Pnma CaTiO3(100) on P63mc Ru7B3(0001) | ML-r2SCAN+rVV10 (remark: this method failed a lab check) | ideal work of separation: 1.93 J m-2